Estimates, from a fitted model

Columns: ML-estimated forbidden gap [eV]; ML-estimated Debye temperature [K]
Y₃RbP₂O₁₀ | 6.82 470
Au₀.₂₅Ti₀.₇₅I | 1.22 150
Sm₄Ba₇O₁₃ | 4.30 300
YZnCdS3 | 2.66 260
Si₂B₂O₇ | 8.27 700
Mo(ClO)2 | 2.82 220
Mo₀.₁₃W₀.₈₇S₂ | 2.09 270
Y0.85La0.15NiBi | 0.04 280
Ag₀.₃Cs₀.₇NiBr₃ | 2.21 130
gold dioxide (AuO₂) | 1.50 260
Li2MgSi | 0.96 570
P63/mmc Ba0.5Sr2.5N0.94Te0.04Bi | 0.93 210
GdRbTe₂ | 2.32 170
CuIn₀.₃₃Ga₀.₆₇S₁.₈₈Se₀.₁₂ | 1.95 310
Cs₂AgBiBr₃.₀₉I₂.₉₁ | 2.06 120
Y₂.₉₃Ca₀.₀₇GaO₆ | 5.54 490
BiTlSBr₂ | 1.58 140
CoTaLa₂O₆ | 2.18 410
C₀.₉₉O₀.₀₁ (No. 166) | 2.69 920
CaBiBrO2 | 3.45 220
Cs1.8K0.2In2S5 | 2.78 170
Na₀.₉₉Cu₀.₀₁LiMnS₂ (No. 164) | 2.67 320
Ca₂Cu₀.₈₅Mn₀.₁₅TeO₆ | 2.54 460
K₃Y₀.₉₉Ce₀.₀₁As₂O₈ | 5.41 360
silicon monotelluride (SiTe) | 0.98 220
Fddd Ba3GeCl2 | 1.03 190
In₀.₉₃Ni₀.₀₇TaO₄ | 4.59 450
Al₅NaSe₈ (No. 12) | 3.15 230
W0.2S0.8O2 | 3.24 240
TmV1.75BiP0.25O8 | 2.70 360
Tb₄Ge₃Se₁₂ | 1.51 220
LiBiS₂O₆ | 3.75 300